Surrogate-model predictions

When Zr on Hf's site next to interstitial vanadium (V, which isn't a vacancy) in HfO2 (Pca21) is calculated with ML-predicted hybrid DFT (HSE06), the binding energy (positive if they attract) (between neutral defects) is 0.12 eV.
When Sr substituting for Al beside Be in place of one Al atom in wurtzite AlN (P63mc) is calculated with ML-estimated HSE06 (remark: shallow levels aren't counted), the +1/0 thermodynamic level below the CBM is 4.87 eV.